Surrogate-model predictions

Calculations on In on Hf's site next to interstitial N in monoclinic HfO2 with ML-estimated HSE06 yield a complex binding energy with E_F at the host's own trapped hole's level of 0.65 eV.

With estimated HSE06, we obtain for interstitial Co next to interstitial N in 4H-SiC a complex binding energy for total charge +1 of 1.35 eV.